Surrogate-model predictions for real and hypothetical materials.

| Compound | Method | Remark | Modulus of elasticity [GPa] |
|---|---|---|---|
| non-crystalline Fe₇₇P₂₃ | ML-r2SCAN | a learned potential made the glass; the modulus is about 15% above a fully relaxed glass's | 150 |
| amorphous As47Ag5Ge48 | ML-r²SCAN+rVV10 | a learned potential made the glass | 53 |